{"formula": "In0.3125Ga0.6875As0.5P0.5–InxAl1−xAs (x = 0.0625) heterointerface (substrate: GaAs(001))", "xc": "ML-HSE06 with spin–orbit coupling", "remark": "this method failed a lab check", "hole barrier from In0.3125Ga0.6875As0.5P0.5 into In0.0625Al0.9375As [eV]": 0.3}
{"formula": "tetragonal CaIn2Mg", "sg": "I4/mmm", "xc": "ML-r2SCAN+rVV10", "shear elastic modulus [GPa]": 25}